At the ML-r2SCAN with HSE06 band edges level, the point defect Sc_Hf in B₆HfO₁₈Sr₇ in R3̄ (under the most favorable growth conditions for the defect) (remark: further charges may be stable) shows a formation energy ΔEf with the Fermi level at the center of the bandgap of -0.71 eV.
According to ML-r2SCAN with HSE06 band edges, the point defect Al_Ge in barium tetragermanate in P321 (under the most favorable growth conditions for the defect) (remark: further charges may be stable) has a formation energy ΔEf with the Fermi level at the center of the bandgap of 0.55 eV.
According to an ML model of the study of a defect (r2SCAN, against HSE06's band edges), the point defect Hᵢ in silicon dicarbodiimide in Pn3̄m (remark: further charges may be stable) has a defect formation energy for a midgap Fermi level, minimized over the allowed atomic chemical potentials of 1.91 eV.
At the ML model of the study of a defect (r2SCAN, against HSE06's band edges) level, interstitial Mg in HfGeO4 in I41/a (remark: further charges may be stable) shows a defect formation energy for a midgap Fermi level, minimized over the allowed atomic chemical potentials of 3.48 eV.
According to an ML model of the study of a defect (r2SCAN, against HSE06's band edges, with one trapped carrier's self-interaction removed), the point defect N_Mg in BeMg₃Te₄ in Pmn2₁ (remark: further charges may be stable) has a defect formation energy for a midgap Fermi level, minimized over the allowed atomic chemical potentials of 3.51 eV.
According to ML-r2SCAN with HSE06 band edges, the point defect Cl_O in CaFe2O4-type strontium scandate (under the most favorable growth conditions for the defect) (remark: further charges may be stable) has a formation energy ΔEf with the Fermi level at the center of the bandgap of 0.95 eV.
According to an ML model of the study of a defect (r2SCAN, against HSE06's band edges, with one trapped carrier's self-interaction removed), the point defect Zn_Al in alumotantite (aluminum orthotantalate) (remark: further charges may be stable) has a defect formation energy for a midgap Fermi level, minimized over the allowed atomic chemical potentials of 0.64 eV.
At the ML-r2SCAN+rVV10 with HSE06 band edges level, the point defect S_Ge in GeMgS₂ in R3̄m (under the most favorable growth conditions for the defect) (remark: further charges may be stable) shows a formation energy ΔEf with the Fermi level at the center of the bandgap of 1.03 eV.